# Approximate values from a learned model

ZnTi(SO₄)₃ (R3c), at 300 K by ML-r2SCAN => isotopically pure lattice thermal conductivity 1.02 W/(m K)
LiCaVO₄ (I4̄), at 300 K by ML-r2SCAN => isotopically pure lattice thermal conductivity 3.5 W/(m K)
Y₂Al₃Ga₄Fe₂N₁₁ (I4̄), temperature: 300 by ML-r2SCAN => mean lattice thermal conductivity with one isotope of each element at 300 K by the Boltzmann equation in r2SCAN 14.7 W/(m K)
La2O2(CN2) (P-3m1), at 300 K by ML-r2SCAN => isotopically pure lattice thermal conductivity 6.9 W/(m K)
KAlSiSe4 (I222) by ML-r2SCAN => mean lattice thermal conductivity with one isotope of each element at 300 K by the Boltzmann equation in r2SCAN 1.46 W/(m K)
C₁₂H₁₈NiO₄ (P1̄) by ML-r2SCAN => mean lattice thermal conductivity with one isotope of each element at 300 K by the Boltzmann equation in r2SCAN 1.93 W/(m K)
Ba₂YScAg₂Te₄Se₂ (Cmcm), at 300 K by ML-r2SCAN+rVV10 => isotopically pure lattice thermal conductivity 1.30 W/(m K)
Ni₂RhNbO₆ (P2₁/c), at 300 K by ML-r2SCAN => isotopically pure lattice thermal conductivity 7.6 W/(m K)